Machine-learning estimates, not calculations

estimated r2SCAN+rVV10 predicts that titanium nitride (001) in contact with niobium carbide (110) (remark: this method has passed no lab check, and failed one on pairs that react) has an ideal work of separation of 2.77 J/m2.
estimated r2SCAN+rVV10 predicts that the cubic tantalum nitride (100)/cuprite cuprous oxide (110) interface (remark: this method failed a lab check: work of separation) has an ideal work of separation of 1.7 J/m2.